Machine-learning estimates for materials that may not exist (not calculations):

formula, symmetry, method, plasma frequency [eV]
hexagonal BLaNi, "P6₃/mmc, hexagonal", ML-DFT-r2SCAN, 4.08
MnFe4B2P, I4/mcm, ML-DFT-r2SCAN, 3.60